Approximate values from a learned model for possibly hypothetical materials (not first-principles results).

Na3Sb(10-10) (P63/mmc) grown on Ca4P2O(001) (I4/mmm) by ML-r2SCAN+rVV10 with HSE06 band edges => valence band offset ΔE_v (positive if lower in Ca4P2O) 0.55 eV
I-42m Cu2ZnGeSe4(001) on Imma Ca3GeO(110) by ML-r2SCAN+rVV10 with HSE06 band edges => valence band offset ΔE_v (positive if lower in Ca3GeO) -0.86 eV
Rb3AuO(110) (Pm-3m) grown on Ge(110) (Fd-3m) by ML-r2SCAN+rVV10 with HSE06 band edges => valence band offset ΔE_v (positive if lower in Ge) -0.69 eV
Cu2CdGeTe4(110) (I-42m) grown on Al2O3(0001) (R-3c) by ML-r2SCAN+rVV10 with HSE06 band edges => valence band offset ΔE_v (positive if lower in Al2O3) 2.60 eV